Estimates, from a fitted model

Columns: ML-estimated band-gap energy [eV]; ML-estimated formation enthalpy [eV per atom]; ML-estimated volume per atom [Å³]; ML-estimated Debye temperature Θ_D [K]; ML-estimated bulk modulus [GPa]
K2.7Na0.3Ta3B2O12: 4.26 -2.84 12.99 439 144
Dy3AlO6: 5.95 -3.82 13.23 445 160
Na4Eu6Ga4HgP10: 1.00 -0.94 23.5 255 46.2
NbVCu2O6: 1.73 -2.01 12.29 342 71
KCdSiO3F: 5.16 -2.58 14.60 367 73
NdP4HO12: 7.68 -2.61 12.64 410 53
CsDySe2: 2.99 -1.98 32.1 203 39.2
Rh0.67S1.8Te0.2: 1.13 -0.47 17.41 368 103
Cs2NbCuS4: 2.73 -1.23 30.7 173 20.0
Nd9Ga3Cu3PtSe23: 1.51 -1.47 23.8 231 62
Mg5ZnGa6Te3Se12: 2.49 -0.96 25.9 227 41.8
RbVLi0.42Cu1.58Se4: 1.17 -0.82 25.2 185 22.9
RbGaTe2: 1.70 -0.83 35.5 146 17.7
Cd0.33Zn0.67Te: 1.98 -0.55 29.7 197 46.9
TiAuIn: 0.48 -0.39 20.3 289 113
Cu3Cd2Al3Se8: 2.08 -0.75 23.1 237 65
Ga1.34In0.66Se3: 2.22 -0.75 25.9 221 39.0
CsHg2GaTe4: 1.27 -0.51 36.2 124 18.8
Ga0.4Al1.6ZnS4: 3.44 -1.23 18.23 418 92
Cu0.32Ag0.68InTe2: 0.92 -0.30 31.7 170 37.2
Nd4Sn3Te12: 0.28 -1.00 31.1 184 45.5
In2AlP2.97Sb0.03 (I-4m2, #119): 2.08 -0.47 23.7 346 75
Cs4K2SrIn2Cl14: 4.82 -2.11 32.4 170 17.9
EuBr2: 3.53 -2.38 31.8 162 28.8
Na0.06K0.94InGe2O6: 4.28 -2.02 13.98 408 81
Gd0.8Pr0.2Cd4B3O10 (Cm, #8): 3.81 -2.28 12.05 363 125
SrGa0.94Al0.06SnH: 0.55 -0.46 22.4 283 42.3
GaAs0.7Bi0.3: 0.39 -0.28 24.8 272 70
CuP15 (P-1, #2): 1.31 -0.06 20.9 353 28.7
Mg0.3Zn0.7Se: 3.10 -1.05 23.6 265 59
Cs0.75K0.25InSn2Se6: 1.85 -0.69 31.2 155 19.8
Rb7.36K0.64SnO6: 2.89 -1.54 22.8 209 32.4